Estimated by a model fitted to DFT

Task: estimate the surrogate r2SCAN+rVV10 result for bcc vanadium(100) on top of cubic indium arsenide (100) (remark: this method failed a lab check: work of separation).
Answer: work of separation 3.4 J/m²